# Learned estimates of DFT results for possibly hypothetical materials

ML-DFT-r2SCAN gives the (211) facet of Rh4MgLa3 (#229) a work function of 2.75 eV.

ML-r2SCAN+rVV10 predicts that the (001) surface of CuPt3 (I4/mmm) has a work function of 5.33 eV.

ML-DFT-r2SCAN predicts that the (001) facet of Pt4Cu9Ti (#12) has a work function of 4.84 eV.

ML-DFT-r2SCAN gives the (110) facet of Ir2MgP2 (#139) a work function of 4.29 eV.